Estimated by a model fitted to DFT

{"compound": "CuZn(110) on Ga2O3(11−20) (corundum structure)", "method": "ML-estimated r²SCAN+rVV10", "remark": "this method failed a lab check: a work of adhesion's change between two substrates", "work of separation [J/m²]": 1.46}
{"compound": "PdGe (101) grown on Co2B (110)", "method": "ML-estimated r²SCAN+rVV10", "work of separation [J/m²]": 4.21}
{"compound": "film of Ni (111) on Pd2Si (10−11)", "method": "ML-estimated r²SCAN+rVV10", "remark": "this method has passed no lab check, and failed one on pairs that react", "work of separation [J/m²]": 3.18}
{"compound": "ZrRh3 (111) grown on ScNi2 (111)", "method": "ML-estimated r²SCAN+rVV10", "work of separation [J/m²]": 4.45}
{"compound": "Ca4Al6O13 (100) grown on Ba2BiSbO6 (01-12)", "method": "ML-estimated r²SCAN+rVV10", "work of separation [J/m²]": 1.12}
{"compound": "Fe4N (110) grown on TiN (100)", "method": "ML-estimated r²SCAN+rVV10", "work of separation [J/m²]": 3.1}
{"compound": "MgH2 (110) grown on FeSi (110)", "method": "ML-estimated r²SCAN+rVV10", "work of separation [J/m²]": 1.28}
{"compound": "R3m GeTe(11-20) on Pnma GeS(001)", "method": "ML-estimated r²SCAN+rVV10", "work of separation [J/m²]": 0.34}
{"compound": "Pm-3m Ni3Ge(111) on Pm-3m HoRh(111)", "method": "ML-estimated r²SCAN+rVV10", "work of separation [J/m²]": 3.48}
{"compound": "PtO2 (100) grown on NaI (100)", "method": "ML-estimated r²SCAN+rVV10", "work of separation [J/m²]": 0.91}
{"compound": "Th (100) grown on Ti6O (0001)", "method": "ML-estimated r²SCAN+rVV10", "work of separation [J/m²]": 3.03}
{"compound": "HgIn (01-12) grown on NaF (100)", "method": "ML-estimated r²SCAN+rVV10", "remark": "this method failed a lab check: work of separation", "work of separation [J/m²]": 0.3}
{"compound": "R-3m PdCoO2(01-12) on Pnma NiSi(001)", "method": "ML-estimated r²SCAN+rVV10", "work of separation [J/m²]": 2.53}
{"compound": "WC (10-10) grown on PtTe2 (0001)", "method": "ML-estimated r²SCAN+rVV10", "work of separation [J/m²]": 1.04}
{"compound": "NdPdBi (110) grown on SrIn2O4 (001)", "method": "ML-estimated r²SCAN+rVV10", "work of separation [J/m²]": 1.62}
{"compound": "ThTe (100) grown on Y2BiO2 (001)", "method": "ML-estimated r²SCAN+rVV10", "work of separation [J/m²]": 3.52}